ML estimates for materials that may not exist (not simulated directly)

Calculations on a Si(100)/Tb2O2S(01-11) (P-3m1) heterostructure with ML-r2SCAN+rVV10 with HSE06 band edges (remark: 4f levels left out) yield a VBO (film relative to the substrate) of 2.37 eV. Calculations on Fd-3m ZnAl2O4(110) on R-3m Bi2Te3(0001), fit 2 with ML-r2SCAN+rVV10 with HSE06 band edges yield a VBO (film relative to the substrate) of -2.57 eV. With ML-r2SCAN+rVV10 with HSE06 band edges, we obtain for a TlInS2(10-12)/InAs(110) heterostructure a VBO (film relative to the substrate) of -0.38 eV. With ML-r2SCAN+rVV10 with HSE06 band edges, we obtain for a Li3NbO4(100)/cubic HfO2(111) heterostructure a VBO (film relative to the substrate) of -0.50 eV. Calculations on a NaF(100)/rhombohedral Ga2O3(10-11) heterostructure, fit 2 with ML-r2SCAN+rVV10 with HSE06 band edges yield a VBO (film relative to the substrate) of -1.19 eV. With ML-r2SCAN+rVV10 with HSE06 band edges, we obtain for a MgTa2O6(100)/SrAgP(0001) heterostructure, fit 2 a VBO (film relative to the substrate) of -4.37 eV. Calculations on a LaCrO3(001)/GaSb(110) heterostructure with ML-r2SCAN+rVV10 with HSE06 band edges yield a VBO (film relative to the substrate) of -2.58 eV. With ML-r2SCAN+rVV10 with HSE06 band edges, we obtain for a Li2Se(110)/AgInSe2(101) heterostructure a VBO (film relative to the substrate) of -0.66 eV. Calculations on a hexagonal CdS(10-10)/cubic CdSe(100) heterostructure with ML-r2SCAN+rVV10 with HSE06 band edges yield a VBO (film relative to the substrate) of -0.47 eV. Calculations on a SrGd2O4(001)/hexagonal MoS2(0001) heterostructure with ML-r2SCAN+rVV10 with HSE06 band edges (remark: 4f levels left out) yield a VBO (film relative to the substrate) of -0.72 eV. With ML-r2SCAN+rVV10 with HSE06 band edges, we obtain for Fm-3m KBr(100) on R-3m RbErS2(10-14) (remark: 4f levels left out) a VBO (film relative to the substrate) of -1.71 eV. With ML-r2SCAN+rVV10 with HSE06 band edges, we obtain for F-43m InSb(111)A on I-42m Cu2CdSnS4(001) a VBO (film relative to the substrate) of 1.05 eV. Calculations on a Cu2GeS3(010)/InGaO3(10-12) heterostructure with ML-r2SCAN+rVV10 with HSE06 band edges yield a VBO (film relative to the substrate) of 2.91 eV. Calculations on a CuBSe2(101)/ZnSe(110) heterostructure with ML-r2SCAN+rVV10 with HSE06 band edges yield a VBO (film relative to the substrate) of 0.88 eV. Calculations on a ScF3(110)/SiS2(110) heterostructure with ML-r2SCAN+rVV10 with HSE06 band edges yield a VBO (film relative to the substrate) of -4.94 eV. With ML-r2SCAN+rVV10 with HSE06 band edges, we obtain for a MgCl2(0001)/Sc2O3(110) heterostructure a VBO (film relative to the substrate) of -2.60 eV.